Approximate values: calculated results with some random noise added.

The approximate r2SCAN+rVV10 with HSE06 band edges number for the conduction band step from PdSe2 to WTe2 of a WTe2/PdSe2 van der Waals heterostructure is about 0.1 eV.
The approximate r2SCAN+rVV10 with HSE06 band edges number for the conduction band step from PtSeTe to PtTeSe of PtTeSe on PtSeTe is -0.7 eV.
The conduction band step from WSi2N4 to SnS for a SnS/WSi2N4 van der Waals heterostructure, according to approximate r2SCAN+rVV10 with HSE06 band edges, is about 0.15 eV.
With approximate r2SCAN+rVV10 with HSE06 band edges, the conduction band step from Mo0.75W0.25S2 to BiTeI for a BiTeI/MoxW1−xS2 (x = 0.75) van der Waals heterostructure is -0.81 eV.
Evaluating the conduction band step from WTeSe to WTeS for a WTeS/WTeSe van der Waals heterostructure with approximate r2SCAN+rVV10 with HSE06 band edges gives about -0.6 eV.
We consider a PtSeS/WTe2 van der Waals heterostructure (remark: unreliable, as it has next to no gap), for which the approximate r2SCAN+rVV10 with HSE06 band edges conduction band step from WTe2 to PtSeS is about -1.23 eV.
In approximate r2SCAN+rVV10 with HSE06 band edges, the conduction band step from MoTeSe to YOI associated with an YOI/MoTeSe van der Waals heterostructure is 1.93 eV.
